MnP2 in Pa-3 | ML-DFT-r2SCAN | mean linear thermal expansion at 300 K: 9.8 ppm/K
Hf6Ti3GeC2O24 in P-1 | ML-r2SCAN, quasi-harmonic to first order | mean linear thermal expansion at 300 K by r2SCAN: 5.1 10⁻⁶/K